Surrogate-model predictions

α-gallium mononitride, potassium interstitial neighboring a lithium-on-gallium substitution; estimated HSE06; E_b for (Li_Ga-K_i)^0 formed from Li_Ga^- + K_i^+ (positive = bound): 1.21 eV